In the case of Bi0.8Cr1.2O3, the room-temperature ML-estimated band gap energy is 1.62 eV.
In the case of Nd4GaScO9, the room-temperature ML-estimated band gap energy is 5.11 eV.
In the case of Sr0.04Ba7.96Al10La12O41, the room-temperature ML-estimated band gap energy is 7.55 eV.
In the case of KN0.8Br0.2O3, the room-temperature ML-estimated band gap energy is 4.11 eV.
In the case of Rb2EuP2S6 (Pna2_1, no. 33), the room-temperature ML-estimated band gap energy is 2.43 eV.
In the case of H4ZnO2Cl1.9Br0.1, the room-temperature ML-estimated band gap energy is 6.19 eV.